{"formula": "Ag2HgF5", "sg": "C2/c", "xc": "ML-DFT-HSE06", "predicted band gap E_g [eV]": 0.34}
{"formula": "Er2TeS2", "sg": "Immm", "xc": "ML-DFT-HSE06", "remark": "4f levels left out", "predicted band gap E_g [eV]": 2.49}
{"formula": "BeCu2HgTe3Se10", "sg": "I-4", "xc": "ML-QSGW", "predicted band gap E_g [eV]": 1.40}
{"formula": "Rb4PoSe", "sg": "P4/mmm", "xc": "ML-DD-r²SCANH with spin-orbit coupling", "predicted band gap E_g [eV]": 3.15}
{"formula": "trigonal TlSc(SO4)2", "sg": "P-3m1", "xc": "ML-DFT-HSE06", "predicted band gap E_g [eV]": 5.99}
{"formula": "cubic BaSiF6 (barium silicofluoride)", "sg": "F-43m", "xc": "ML-DFT-HSE06", "predicted band gap E_g [eV]": 9.99}
{"formula": "monoclinic SrPbO2", "sg": "P21/m", "xc": "ML-DD-r²SCANH with spin-orbit coupling", "predicted band gap E_g [eV]": 3.62}
{"formula": "triclinic C4Li11AuBISb2", "sg": "P-1", "xc": "ML-DFT-HSE06", "predicted band gap E_g [eV]": 0.83}